Values estimated by a neural network (not first-principles results).

compound; symmetry; theory; long-wavelength refractive index
trigonal MgBa₄O₅; P3m1, No. 156; ML-r2SCAN shifted to the HSE06 gap; 1.9
orthorhombic VGa₂SbO₈; Cmmm, No. 65; ML-r2SCAN shifted to the HSE06 gap; 2.3
CaZr2O5; Cmcm; ML-r2SCAN shifted to the HSE06 gap; 1.9
C13H18N2O; P21; ML-r2SCAN+rVV10 shifted to the HSE06 gap; 1.7
Se20H32Cu2Cl6O6P2; P-1; ML-r2SCAN+rVV10 shifted to the HSE06 gap; 2.0
monoclinic Mg₃GaN₃; P2₁/c, No. 14; ML-r2SCAN shifted to the HSE06 gap; 2.2
rhombohedral Ca₁₀Mo₃Pb₅W₂O₃₀; R3m, No. 160; ML-r2SCAN+U shifted to the HSE06 gap; 2.2
Pt2O2(SeO3); P21/m; ML-r2SCAN+rVV10 shifted to the HSE06 gap; 2.7